Properties of SrNi0.12Rh1.88
ML-estimated Debye temperature: 245 K
Properties of AgRuSN
ML-estimated formation enthalpy: -0.17 eV/atom
Properties of Ce$_{3}$Ge$_{3}$Sb$_{2}$O$_{15}$
ML-estimated linear coefficient of thermal expansion: 12.8 10⁻⁶ K⁻¹
Properties of LuGe2As2
ML-estimated electrical resistivity: 192 μΩ cm
Properties of LiTlO$_{2}$
ML-estimated bandgap: 2.16 eV
Properties of SmRe2
ML-estimated shear modulus: 61 GPa
Properties of Be$_{2}$Y$_{0.08}$La$_{1.92}$O$_{5}$
ML-estimated bandgap: 7.13 eV
Properties of Eu3Nb4Ir4
ML-estimated atomic volume: 20.4 Å³
Properties of TiRu$_{2}$
ML-estimated formation enthalpy: -0.36 eV/atom
Properties of Mg$_{0.9}$Zn$_{0.1}$F$_{2}$
ML-estimated Debye temperature: 661 K
Properties of Zn$_{0.97}$Mg$_{0.014}$Fe$_{0.01}$Ca$_{0.0054}$Ba$_{0.0006}$CO$_{3}$
ML-estimated refractive index: 1.78
Properties of LuCd
ML-estimated Debye temperature: 219 K